Estimates from a network trained on simulations (not first-principles results)

| Crystal | Space group | Case | Method | Remark | Result |
|---|---|---|---|---|---|
| ScCuBaTe2Se | Cmcm | Ga_Sc defect | ML-HSE06 hybrid DFT | further charges may be stable | transition level above valence band (0/-1) 0.93 eV |
| Zn4Ba3As2O4 | I4/mmm | - | ML-HSE06 hybrid DFT | - | predicted band gap 0.79 eV |
| ZrOs/ZnO(10-10) interface | - | - | ML-r2SCAN with HSE06 band edges | this method failed a lab check | electron barrier -0.23 eV |
| Ti3FeC4 | Cmmm | - | ML-r2SCAN meta-GGA | - | plasma frequency 3.51 eV |
| single-layer h-BN in contact with Ag(110) | - | - | ML-r2SCAN+rVV10 | - | unrelaxed work of separation 0.39 J/m² |
| BaCr2TiO6 | Cmcm | at 300 K | ML-r2SCAN meta-GGA | - | isotopically pure lattice thermal conductivity 11.2 W/(m K) |
| oxygen in copper at 650 K | - | - | ML-r2SCAN meta-GGA | - | free energy of segregation to grain boundaries -0.83 eV |
| single-layer ZrNCl in contact with Ti(0001) | - | - | ML-r2SCAN+rVV10 with HSE06 band edges | this method failed a lab check | electron barrier -0.23 eV |
| MoBaO3F2 | Pm | - | ML-r2SCAN meta-GGA | without LO-TO splitting | highest zone-center phonon frequency 973 cm-1 |
| NaTaO3/KTaO3 heterojunction, coherently strained to (001)-oriented NaNbO3 | - | - | an ML model of a dielectric-dependent hybrid + spin-orbit coupling | this method failed a lab check | hole barrier from the first layer into the second -0.13 eV |
| Rh(001) coating on SnO(001) (litharge type) | - | - | ML-r2SCAN+rVV10 with HSE06 band edges | - | electron barrier 0.06 eV |
| Cu3Sr3Ba4Br4O8 | I4/mmm | - | ML-PBEsol+U | without LO-TO splitting | highest zone-center phonon frequency 548 cm-1 |
| GaAs0.625P0.375/Si0.5Ge0.5 heterojunction, coherently strained to (110)-oriented GaAs0.0625P0.9375 | - | - | ML-HSE06 + spin-orbit coupling | this method failed a lab check | hole barrier from the first layer into the second -0.29 eV |
| Ru10CoNbTa12 | Cm | - | ML-r2SCAN meta-GGA | - | formation energy -0.36 eV/atom |
| non-crystalline Al0.53Si0.34La0.13O1.39N0.19 | - | - | ML-r2SCAN meta-GGA | a learned potential made the glass | formation energy -2.89 eV/atom |
| MgGaIO6 | P-31c | - | ML-r2SCAN meta-GGA | - | mean electron effective mass 0.43 m_e |